Q: What does ML-r2SCAN+rVV10 give for a-Zn–P–Te (25 at.% Zn, 20 at.% P and 55 at.% Te) (remark: a learned potential made the glass)?
A: The Young's modulus is 27.1 GPa.

Q: What does ML-hybrid DFT (HSE06) give for a (0001) slab of silver gallium oxide (AgGaO2) (space group P6_3/mmc, hexagonal) (from the bulk band edges)?
A: The ionization energy is 4.43 eV.

Q: What does ML-r2SCAN+rVV10 with HSE06 band edges give for substitutional Nd on the Ca site (NdCa) in SrCa2P2 (space group P-3m1, trigonal) (in the growth that favours it most) (remark: further charges may be stable)?
A: The E_form (EF at midgap) is 0.12 eV.

Task: estimate the ML-r2SCAN+rVV10 result for Y3Ag3Sn2Se9 (space group Cm).
Answer: E_f -1.08 eV/atom

Task: estimate the ML-DFT (r2SCAN) result for Y2Cu3AuGe4 (space group P-4m2, tetragonal).
Answer: E_f -0.48 eV/atom

Q: What does ML-DFT (r2SCAN) give for a (100)-oriented Sr2Hf3Cr4 surface (space group Pnma, orthorhombic)?
A: The workfunction is 2.70 eV.

Q: What does ML-DFT (r2SCAN) give for a neutral O vacancy (VO) in Pt6O7 (space group C2/m, monoclinic) (O-rich)?
A: The ΔEf is 2.37 eV.

Q: What does ML-r2SCAN with HSE06 band edges give for Ag on Ho's site in Ho4Lu2MoO12 (space group R-3) (remark: further charges may be stable; 4f levels left out)?
A: The acceptor level (−/0) above Ev is 1.51 eV.

Task: estimate the ML-r2SCAN+rVV10 with HSE06 band edges result for C on As's site in AgIn2AsS2 (space group I-4m2) (remark: further charges may be stable).
Answer: acceptor level (−/0) above Ev 0.09 eV

Task: estimate the ML-DFT (r2SCAN) result for Al8Si7Ag8GeO32 (space group R3c, rhombohedral).
Answer: electronic contribution to the dielectric constant 2.99

Q: What does ML-DFT (r2SCAN) give for Sr3Zn3Ga (space group Cmcm, orthorhombic)?
A: The shear modulus of elasticity is 18.7 GPa.

Q: What does ML-HSE06 + SOC give for the interface of InP with AlAs0.125P0.25Sb0.625, coherently strained to (001)-oriented ZnTe (remark: this method failed a lab check)?
A: The ΔEc (AlAs0.125P0.25Sb0.625 relative to InP) is 0.57 eV.

Task: estimate the ML-r2SCAN+U result for NiMnO3 (space group R-3, rhombohedral).
Answer: average linear thermal expansion coefficient at room temperature 6.7 ppm/K

Task: estimate the ML-r2SCAN+rVV10 with HSE06 band edges result for Mg(0001) in contact with CeO2(110) (fluorite structure).
Answer: Schottky barrier height for electrons 0.68 eV

Task: estimate the ML-r2SCAN with HSE06 band edges result for interstitial O (O_i) in barium oxide (BaO) (space group Fm-3m, cubic) (remark: further charges may be stable).
Answer: donor level (0/+) above Ev 0.26 eV

Q: What does ML-DFT (r2SCAN) give for a (110)-oriented Ti4OAu3 surface (space group Pm-3m, cubic)?
A: The workfunction is 3.89 eV.